# Approximate values from a learned model (not calculations)

[ML-r2SCAN] amorphous La–Al–Si–Ti–O (17.2 at.% La, 11.8 at.% Al, 5.7 at.% Si, 3.4 at.% Ti and 61.8 at.% O) (remark: a learned potential made the glass): formation energy per atom (ΔEf) = -3.41 eV per atom
[ML-r2SCAN] V₄Ni₃Bi₂SbTe₁₀ [#160]: bulk resistivity at room temperature = 133 micro-ohm cm
[ML-r2SCAN] intermetallic CuAg₃Mg₃Co₂ [#189]: predicted band gap = 0.00 eV
[ML-r²SCAN+rVV10] amorphous Ta16Sr18Te66 (remark: a learned potential made the glass): Young's modulus = 26.3 GPa
[ML-r²SCAN+rVV10 with HSE06 band edges] silica(101) (P4₁2₁2) contacted by hexagonal hafnium(0001) (remark: this method failed a lab check): n-type SBH = 2.30 eV
[ML-HSE06 on a learned potential's paths] potassium cobalt oxide (KCo₃O₄) [#152], vacancy-mediated Co self-diffusion, ion charge: 2, path: the easiest: migration energy barrier = 1.12 eV
[ML-r²SCAN+rVV10] film of tetragonal Si₃Ge(110) [diamond structure (100)] on cubic boron nitride (100) (remark: this method failed a lab check): work of separation per unit area = 2.73 J m-2
[ML-r2SCAN] amorphous Si–Mg–Ta–O (14.1 at.% Si, 13 at.% Mg, 9 at.% Ta and 63.8 at.% O) (remark: a learned potential made the glass): formation energy per atom (ΔEf) = -2.94 eV per atom
[ML-r²SCAN+rVV10] titanium(0001)–sodium tantalate (001) interface (remark: this method failed a lab check): interface separation energy = 2.77 J m-2
[ML-r2SCAN] silver cadmium indium sulfide (AgCdInS₃) [#122]: hole mass = 0.99 mₑ
[ML-r²SCAN with HSE06 band edges] yttrium niobium oxide (YNbO₄) [#88], Nb vacancy (remark: further charges may be stable): ε(−/0) − Ev = 2.20 eV
[ML-r²SCAN+rVV10] barium silver selenide (Ba₂AgSe₃) [#63]: B0 = 39.4 GPa